Estimated by a model fitted to DFT

compound	functional	W_sep [J/m²]
YCuO₂(112̄0) [P6₃/mmc] on top of Ba₂CaWO₆(001) [I4/m]	ML-estimated r²SCAN+rVV10	1.61